compound  space group  method  remark  result
Sb2Se4Si  P4_2/m  ML-HSE06  -  estimated VBM–CBM gap 1.70 eV
NaTaO3/Sr0.5Ba0.5TiO3 heterostructure (substrate: SrTiO3(001))  -  an ML model of a dielectric-dependent hybrid+SOC  this method failed a lab check  CBO (Ba0.5Sr0.5TiO3 relative to NaTaO3) -0.48 eV
FrNpO2Pt3S6  I4/mmm  ML-HSE06  -  estimated VBM–CBM gap 1.25 eV
ZnSr4S5  Pnna  ML-r2SCANh  -  electronic dielectric constant 4.39